Approximate values: calculated results with some random noise added.

Estimated barrier to long-range migration in three dimensions for Laᵢ migration in In₂O₃ (diindium trioxide) (Ia3̄, bixbyite, q = +3) (approximate HSE06): 2.45 eV.
With the approximate r2SCAN+rVV10 with HSE06 band edges functional, the band offset CBM(TiO₂) − CBM(MgF₂) for MgF₂(110) covered by TiO₂(110) (P4₂/mnm) works out to -3.58 eV.
Next is a vertical WSi₂N₄/W₀.₇₅Mo₀.₂₅Se₂ heterostructure of monolayers, where approximate r2SCAN+rVV10 with HSE06 band edges puts the band offset CBM(WSi₂N₄) − CBM(Mo₀.₂₅W₀.₇₅Se₂) at about 0.20 eV.
Approximate r2SCAN (VASP, on a learned potential's structure, cutoff ev: 450, mesh ang: 32) predicts the E_seg per defect for a Σ11(113) grain boundary in Cu with C at interstitial site 1 (2-fold supercell) to be -0.8 eV.
Q: What is the approximate r2SCAN (VASP, relaxed, spin orbit: False) segregation energy with respect to a bulk site for In-doped a-Ti₀.₅₀Si₀.₅₀/Si contact sample 11 (dopant on Si site 4, layer 2, coordination: 3 Ti + 2 Si)? A: -1.99 eV.
For the complex formed by niobium replacing tin and a missing tin atom (Nb_Sn–V_Sn) in rutile tin(IV) oxide (remark: the host may rearrange around Nb_Sn–v_Sn(0); Nb_Sn–v_Sn can rearrange into a lower defect; v_Sn(0) can rearrange into a lower defect; the host may rearrange around v_Sn(0); v_Sn can rearrange into a lower defect), the Eb for neutral defects (isolated defects minus complex) at the approximate HSE06 level of theory is 3.11 eV.
Q: What is the approximate HSE06 metastable transition level ε(+1/0) measured from the VBM for the complex formed by calcium replacing hafnium and sulfur replacing oxygen (Ca_Hf–S_O) in monoclinic hafnium(IV) oxide (P2₁/c)? A: 1.63 eV.
Result for ZrO₂ with a RuTi overlayer (remark: a learned potential made the glass; doubtful), approximate r2SCAN with HSE06 band edges level, Schottky barrier height for holes: 4.2 eV.
For the band offset CBM(GaAs₀.₆₂₅P₀.₃₇₅) − CBM(AlAs₀.₁₈₇₅P₀.₈₁₂₅) for AlP₀.₈₁₂₅As₀.₁₈₇₅/GaP₀.₃₇₅As₀.₆₂₅ (substrate: GaP(110)), the approximate HSE06 + spin-orbit coupling value is 0.48 eV.
